Estimates for ideal, clean interfaces

## LaCuO3(01-12) (R-3c) grown on Cu3NbS4(100) (P-43m)
ML-predicted r2SCAN+rVV10 results
remark: this method failed a lab check: work of separation
ideal work of separation: 1.07 J/m²

## I4/mmm TiGa3(112) on Pnna GeAsSe(001)
ML-predicted r2SCAN+rVV10 results
remark: this method failed a lab check: work of separation
ideal work of separation: 0.82 J/m²

## NiSi2(111) (Fm-3m) grown on Pt2Si(101) (I4/mmm)
ML-predicted r2SCAN+rVV10 results
ideal work of separation: 2.49 J/m²

## Fm-3m HfB12(100) on P4/nmm ZrS(001)
ML-predicted r2SCAN+rVV10 results
ideal work of separation: 2.56 J/m²

## PbF2(111) covered by In(101)
ML-predicted r2SCAN+rVV10 results
remark: this method failed a lab check: a work of adhesion's change between two substrates
ideal work of separation: 0.46 J/m²

## B-terminated ZrB2(0001) covered by Pd(001)
ML-predicted r2SCAN+rVV10 results
remark: this method has passed no lab check, and failed one on pairs that react
ideal work of separation: 4.77 J/m²

## Pt2Si(101) (I4/mmm) grown on Mo3Si(111) (Pm-3n)
ML-predicted r2SCAN+rVV10 results
ideal work of separation: 4.43 J/m²

## Fm-3m ScSb(100) on Fm-3m PbS(100)
ML-predicted r2SCAN+rVV10 results
remark: this method failed a lab check: work of separation
ideal work of separation: 1.25 J/m²

## Mo(110) (Im-3m) grown on Pd16S7(110) (I-43m)
ML-predicted r2SCAN+rVV10 results
ideal work of separation: 4.01 J/m²

## Ti3AlC2(0001) (P63/mmc) grown on ZrSi(010) (Cmcm)
ML-predicted r2SCAN+rVV10 results
ideal work of separation: 4.13 J/m²

## HfIr3(100) (Pm-3m) grown on Ba4Sb2O(001) (I4/mmm)
ML-predicted r2SCAN+rVV10 results
remark: this method failed a lab check: work of separation
ideal work of separation: 1.97 J/m²

## Pb2O3(100) (P21/c) grown on Sr2Nb2O7(010) (Cmc21)
ML-predicted r2SCAN+rVV10 results
ideal work of separation: 0.96 J/m²

## LaMg2(100) (Fd-3m) grown on ZnSnSb2(100) (I-42d)
ML-predicted r2SCAN+rVV10 results
remark: this method failed a lab check: work of separation
ideal work of separation: 2.17 J/m²

## Ni3Se2(11-20) (R32) grown on Ag2F(01-11) (P-3m1)
ML-predicted r2SCAN+rVV10 results
ideal work of separation: 1.88 J/m²

## Si3N4(10-10) (P31c) grown on HgCdTe2(100) (P-4m2) [zincblende (110)]
ML-predicted r2SCAN+rVV10 results
ideal work of separation: 0.9 J/m²

## Pb(001) on Mo-ended SrMoO3(001) (cubic perovskite structure)
ML-predicted r2SCAN+rVV10 results
remark: this method has passed no lab check, and failed one on pairs that react
ideal work of separation: 0.93 J/m²